Machine-learning estimates, not calculations

crystal; space group; system; method; result
4H-SiC; -; complex of Mo at a C site and a Ti_Si substitution; ML-estimated HSE06; complex binding energy, Mo_C(+2) + Ti_Si(0) → Mo_C–Ti_Si(+2) 0.79 eV
wurtzite AlN; P63mc; substitutional Mn on the Al site in the first coordination shell of substitutional Zn on the Al site; surrogate HSE06; binding energy for E_F pinned at the valence band's top 0.08 eV
baddeleyite (ZrO2); -; Nb at a site normally held by Zr as a nearest neighbour of a single C interstitial; ML-estimated HSE06; binding energy for E_F pinned at mid-gap -0.32 eV
HfZrO4; Pc; Zr-on-Hf substitution and the Hf-on-Zr substitution side by side, an ordered alloy; estimated HSE06; complex binding energy for total charge -1 0.18 eV
β-Ga2O3; -; F on O's site next to Mo on Ga's site; ML-estimated HSE06; binding energy (positive if they attract) (Fermi level at mid-gap) -0.49 eV
rock-salt MgO; -; Br on the O sublattice immediately neighbouring C occupying one O site; ML-predicted HSE06; fixed-charge binding energy (q = +7) -1.73 eV
zincite (ZnO); -; nearest-neighbour configuration of S on the O sublattice and As at a site normally held by O; ML-predicted HSE06; energy gain upon As_O(0) + S_O(0) → As_O–S_O(0) 0.33 eV
2H-WS2; P63/mmc; Cl occupying one S site immediately neighbouring Ge substituting for W; ML-predicted HSE06; binding energy (positive if they attract) (Fermi level at mid-gap) 1.51 eV
diamond cubic Si; Fd-3m; complex of Ga substituting for Si and a N_i interstitial; ML-estimated HSE06; defect-pair binding energy for Ga_Si(-1) + N_i(+1) → Ga_Si–N_i(0) 0.93 eV
sapphire (Al2O3); -; Al at an interstitial site paired with B occupying one Al site at nearest-neighbour distance; ML-predicted HSE06; binding energy (positive if they attract) (B_Al(0) + Al_i(+1) → B_Al–Al_i(+1)) 3.5 eV
wurtzite GaN; -; P_N-Y_Ga complex; surrogate HSE06; fixed-charge binding energy for P_N(+1) + Y_Ga(0) + 3 h⁺ → P_N–Y_Ga(+4) 0.2 eV
A-La2O3; -; C_La-Mo_La pair; ML-estimated HSE06; binding energy (positive if they attract) (between neutral defects) 1.86 eV
bixbyite Y2O3; -; Ge on Y's site next to Lu on Y's site; ML-estimated HSE06; charge-conserving binding energy for Ge_Y(-3) + Lu_Y(0) → Ge_Y–Lu_Y(-3) 0.12 eV
zinc-blende ZnSe; -; In on Zn's site next to Ni on Zn's site; ML-HSE06; binding energy (positive if they attract) (between neutral defects) 0.96 eV
hafnon (HfSiO4); -; P_Si-Sr_Si pair; estimated HSE06; energy lowering upon pairing, P_Si(+1) + Sr_Si(+1) → P_Si–Sr_Si(+2) 0.24 eV
h-BN; P63/mmc; interstitial Li atom and Ta on the B sublattice on neighbouring sites; estimated HSE06; E_B (neutral) 2.44 eV